The numbers that follow are not calculations or measurements: all are machine-learned estimates of what the specified method would give. Some random noise has been added.

In this work, the binding energy (positive if they attract) (between neutral defects) for As on Si's site next to interstitial Cl in diamond cubic Si (Fd-3m) at the ML-HSE06 level is 0.8 eV.
Property: trap binding energy (last interstitial only, all species neutral, positive if trapped); system: the SiV complex in α-Ge after capturing the Pd_i defect; ML-HSE06 value: about 3.5 eV.
The pair binding energy for neutral pair from neutral constituents (isolated defects minus complex) for a Sn–Ru defect pair (Sn_Ge–Ru_i) in germanium (Ge), according to ML-HSE06, is 0.4 eV.
This section concerns a vacancy of Ge next to Zn on Ge's site in diamond-cubic Ge (Fd-3m), whose Eb for neutral defects (> 0 is attractive) in ML-HSE06 is 0.9 eV.
